Approximate values from a learned model for known or invented materials.

Si₀.₀₉₃₇₅Ge₀.₉₀₆₂₅–Si heterointerface, strained to Si₀.₁₅₆₂₅Ge₀.₈₄₃₇₅ (001) | ML-HSE06 + spin-orbit coupling (remark: this method failed a lab check) | hole barrier from the first layer into the second: 0.51 eV
In₀.₀₆₂₅Ga₀.₉₃₇₅As₀.₈₇₅Sb₀.₁₂₅–Si₀.₇₅Ge₀.₂₅ heterointerface, strained to GaSb (001) | ML-HSE06 + spin-orbit coupling (remark: this method failed a lab check) | hole barrier from the first layer into the second: -0.01 eV
In₀.₁₈₇₅Ga₀.₈₁₂₅As–Zn₀.₈₇₅Mg₀.₁₂₅Se heterointerface, strained to GaAs (001) | ML-HSE06 + spin-orbit coupling (remark: this method failed a lab check) | hole barrier from the first layer into the second: 1.08 eV
In₀.₁₂₅Al₀.₈₇₅As–In₀.₅₆₂₅Al₀.₄₃₇₅As heterointerface, strained to InP (001) | ML-HSE06 + spin-orbit coupling (remark: this method failed a lab check) | hole barrier from the first layer into the second: -0.12 eV
Zn₀.₉₃₇₅Cd₀.₀₆₂₅S₀.₁₂₅Te₀.₈₇₅–InP heterointerface, strained to GaAs (110) | ML-HSE06 + spin-orbit coupling (remark: this method failed a lab check) | hole barrier from the first layer into the second: 0.45 eV
AlP–In₀.₃₇₅Al₀.₂₅Ga₀.₃₇₅P heterointerface, strained to Al₀.₄₃₇₅Ga₀.₅₆₂₅As (001) | ML-HSE06 + spin-orbit coupling (remark: this method failed a lab check) | hole barrier from the first layer into the second: -0.30 eV
Zn₀.₆₈₇₅Cd₀.₃₁₂₅Se–Al₀.₉₃₇₅Ga₀.₀₆₂₅Sb heterointerface, strained to In₀.₆₂₅Al₀.₃₇₅As (001) | ML-HSE06 + spin-orbit coupling (remark: this method failed a lab check) | hole barrier from the first layer into the second: -1.31 eV
In0.0625Al0.0625Ga0.875P/Ge0.875Sn0.125 on GaAs(110) | ML-HSE06 + spin-orbit coupling (remark: this method failed a lab check) | hole barrier from the first layer into the second: -1.22 eV
Al0.25Ga0.75As/Si0.59375Ge0.40625 on GaAs(001) | ML-HSE06 + spin-orbit coupling (remark: this method failed a lab check) | hole barrier from the first layer into the second: -0.29 eV
InAs–In₀.₁₈₇₅Al₀.₈₁₂₅Sb heterointerface, strained to In₀.₂₅Al₀.₇₅Sb (001) | ML-HSE06 + spin-orbit coupling (remark: this method failed a lab check) | hole barrier from the first layer into the second: -0.11 eV
In₀.₀₆₂₅Al₀.₀₆₂₅Ga₀.₈₇₅Sb–Al₀.₁₂₅Ga₀.₈₇₅As₀.₃₇₅Sb₀.₆₂₅ heterointerface, strained to InP (001) | ML-HSE06 + spin-orbit coupling (remark: this method failed a lab check) | hole barrier from the first layer into the second: 0.39 eV
GaSb–In₀.₀₆₂₅Al₀.₉₃₇₅P₀.₂₅Sb₀.₇₅ heterointerface, strained to InP (001) | ML-HSE06 + spin-orbit coupling (remark: this method failed a lab check) | hole barrier from the first layer into the second: 0.67 eV
Al₀.₆₈₇₅Ga₀.₃₁₂₅Sb–In₀.₃₁₂₅Al₀.₆₈₇₅As₀.₅Sb₀.₅ heterointerface, strained to GaSb (001) | ML-HSE06 + spin-orbit coupling (remark: this method failed a lab check) | hole barrier from the first layer into the second: 0.25 eV
Zn₀.₈₇₅Mg₀.₁₂₅S₀.₂₅Te₀.₇₅–AlAs₀.₅₆₂₅Sb₀.₄₃₇₅ heterointerface, strained to InP (001) | ML-HSE06 + spin-orbit coupling (remark: this method failed a lab check) | hole barrier from the first layer into the second: -0.26 eV
Al₀.₁₂₅Ga₀.₈₇₅As₀.₁₈₇₅Sb₀.₈₁₂₅–Hg₀.₃₇₅Mg₀.₆₂₅Se heterointerface, strained to GaSb (001) | ML-HSE06 + spin-orbit coupling (remark: this method failed a lab check) | hole barrier from the first layer into the second: 1.43 eV
Al₀.₄₃₇₅Ga₀.₅₆₂₅P₀.₆₈₇₅Sb₀.₃₁₂₅–In₀.₅Ga₀.₅As heterointerface, strained to GaAs (001) | ML-HSE06 + spin-orbit coupling (remark: this method failed a lab check) | hole barrier from the first layer into the second: -0.17 eV